# A fitted model's guesses for materials that may not exist (not simulated directly)

When SiO2-Y2O3-MgO glass (27.4 mol% Y2O3 and 10.2 mol% MgO, balance SiO2) is calculated with ML-DFT (r2SCAN) (remark: a learned potential made the glass), the formation energy per atom (ΔE_f) is -3.32 eV/atom.
When Si0.76Ti0.24OxNy glass (N/(N+O) = 0.39) is calculated with ML-DFT (r2SCAN) (remark: a learned potential made the glass), the formation energy per atom (ΔE_f) is -2.13 eV/atom.
We ran ML-r²SCAN+D3 on Ge30Sb10Se39Te21 glass (remark: a learned potential made the glass) and found that its formation energy per atom (ΔE_f) is -0.09 eV/atom.
We ran ML-DFT (r2SCAN) on amorphous Ta46Si35Al19 oxynitride with 40% N (remark: a learned potential made the glass) and found that its formation energy per atom (ΔE_f) is -2.11 eV/atom.
We ran ML-DFT (r2SCAN) on Al2O3-SiO2-Y2O3-Ta2O5 glass (26.8 mol% Al2O3, 18.9 mol% Y2O3 and 11.8 mol% Ta2O5, balance SiO2) (remark: a learned potential made the glass) and found that its formation energy per atom (ΔE_f) is -3.21 eV/atom.
When Ge24Se41Si35 glass is calculated with ML-r²SCAN+D3 (remark: a learned potential made the glass), the formation energy per atom (ΔE_f) is -0.14 eV/atom.
When Sc2O3-SiO2-Y2O3-TiO2 glass (29.9 mol% SiO2, 12.6 mol% Y2O3 and 12.6 mol% TiO2, balance Sc2O3) is calculated with ML-DFT (r2SCAN) (remark: a learned potential made the glass), the formation energy per atom (ΔE_f) is -3.45 eV/atom.
When Sc2O3-SiO2-TiO2 glass (42.9 mol% Sc2O3 and 10 mol% TiO2, balance SiO2) is calculated with ML-DFT (r2SCAN) (remark: a learned potential made the glass), the formation energy per atom (ΔE_f) is -3.35 eV/atom.
When Ge13S70Sb17 glass is calculated with ML-r²SCAN+D3 (remark: a learned potential made the glass), the formation energy per atom (ΔE_f) is -0.17 eV/atom.
We ran ML-DFT (r2SCAN) on Al2O3-Ta2O5-SiO2 glass (34.2 mol% Ta2O5 and 24.6 mol% SiO2, balance Al2O3) (remark: a learned potential made the glass) and found that its formation energy per atom (ΔE_f) is -3.01 eV/atom.
When amorphous Ga8S5Te87 is calculated with ML-r²SCAN+D3 (remark: a learned potential made the glass), the formation energy per atom (ΔE_f) is 0.03 eV/atom.
When Si0.86Ta0.14OxNy glass (N/(N+O) = 0.16) is calculated with ML-DFT (r2SCAN) (remark: a learned potential made the glass), the formation energy per atom (ΔE_f) is -2.54 eV/atom.
We ran ML-r²SCAN+D3 on As16Ge15Se69 glass (remark: a learned potential made the glass) and found that its formation energy per atom (ΔE_f) is -0.08 eV/atom.
We ran ML-DFT (r2SCAN) on Si0.91Ta0.09OxNy glass (N/(N+O) = 0.12) (remark: a learned potential made the glass) and found that its formation energy per atom (ΔE_f) is -2.63 eV/atom.
We ran ML-DFT (r2SCAN) on Si0.8Sr0.11La0.09OxNy glass (N/(N+O) = 0.21) (remark: a learned potential made the glass) and found that its formation energy per atom (ΔE_f) is -2.60 eV/atom.
When As36Ge64 glass is calculated with ML-r²SCAN+D3 (remark: a learned potential made the glass), the formation energy per atom (ΔE_f) is -0.07 eV/atom.
When SiO2-La2O3-Sc2O3 glass (26.5 mol% La2O3 and 9.5 mol% Sc2O3, balance SiO2) is calculated with ML-DFT (r2SCAN) (remark: a learned potential made the glass), the formation energy per atom (ΔE_f) is -3.38 eV/atom.
We ran ML-DFT (r2SCAN) on Si0.65Al0.22Ta0.13OxNy glass (N/(N+O) = 0.15) (remark: a learned potential made the glass) and found that its formation energy per atom (ΔE_f) is -2.61 eV/atom.
When Al0.44Si0.42La0.14OxNy glass (N/(N+O) = 0.1) is calculated with ML-DFT (r2SCAN) (remark: a learned potential made the glass), the formation energy per atom (ΔE_f) is -2.92 eV/atom.
When amorphous Sc40Ge30Mg22Al8 oxide is calculated with ML-DFT (r2SCAN) (remark: a learned potential made the glass), the formation energy per atom (ΔE_f) is -2.93 eV/atom.
When As20Sb12Se45Si19Te4 glass is calculated with ML-r²SCAN+D3 (remark: a learned potential made the glass), the formation energy per atom (ΔE_f) is -0.18 eV/atom.
We ran ML-DFT (r2SCAN) on Sc0.59Si0.41OxNy glass (N/(N+O) = 0.23) (remark: a learned potential made the glass) and found that its formation energy per atom (ΔE_f) is -2.87 eV/atom.
We ran ML-DFT (r2SCAN) on amorphous Si49As32Sc12Al7 oxide (remark: a learned potential made the glass) and found that its formation energy per atom (ΔE_f) is -2.71 eV/atom.
When Ga4Sb12Se84 glass is calculated with ML-r²SCAN+D3 (remark: a learned potential made the glass), the formation energy per atom (ΔE_f) is -0.03 eV/atom.